Among its properties, LuPd2 has an ML-estimated energy of formation of -0.87 eV atom⁻¹. Recall: the ML-estimated heat of formation of sodium tetrachlorozincate is -1.8 eV/atom.